# Machine-learning estimates (not simulated directly)

With ML-r²SCAN with HSE06 band edges, we obtain for the ZrGa/Cd₂SeTe (110) contact (remark: this method failed a lab check) an n-type Schottky barrier of -0.30 eV. Calculations on the ZrAl₃/AlGaN₂ (000-1) contact with ML-r²SCAN with HSE06 band edges (remark: this method failed a lab check) yield an n-type Schottky barrier of 1.47 eV. With ML-r²SCAN with HSE06 band edges, we obtain for NbIr on ZnO(000-1) (remark: this method failed a lab check) an n-type Schottky barrier of 0.05 eV. Calculations on the ScNi₅/InGaAs₂ (001) contact with ML-r²SCAN with HSE06 band edges (remark: this method failed a lab check) yield an n-type Schottky barrier of -0.18 eV. Calculations on the Cu₂Sb/Si (111) contact with ML-r²SCAN with HSE06 band edges (remark: this method failed a lab check) yield an n-type Schottky barrier of 0.56 eV. Calculations on the ScSb/4H-SiC (000-1) contact with ML-r²SCAN with HSE06 band edges (remark: this method failed a lab check) yield an n-type Schottky barrier of 1.81 eV. Calculations on the Y₂C/β-Ga₂O₃ (-201) contact with ML-r²SCAN with HSE06 band edges (remark: this method failed a lab check) yield an n-type Schottky barrier of -0.22 eV. Calculations on the Sc₂Sb/SiGe (100) contact with ML-r²SCAN with HSE06 band edges (remark: this method failed a lab check) yield an n-type Schottky barrier of 0.32 eV. Calculations on the ScRh₃/AlAs (001) contact with ML-r²SCAN with HSE06 band edges (remark: this method failed a lab check) yield an n-type Schottky barrier of 0.72 eV. Calculations on Pd2Ga on Si(110), with segregated In with ML-r²SCAN with HSE06 band edges (remark: this method failed a lab check) yield an n-type Schottky barrier of 0.62 eV. With ML-r²SCAN with HSE06 band edges, we obtain for Zr3Si2 on AlGaN2(0001) (remark: this method failed a lab check) an n-type Schottky barrier of 0.79 eV. Calculations on Ni2B on Cd2SeTe(110) with ML-r²SCAN with HSE06 band edges (remark: this method failed a lab check) yield an n-type Schottky barrier of -0.18 eV.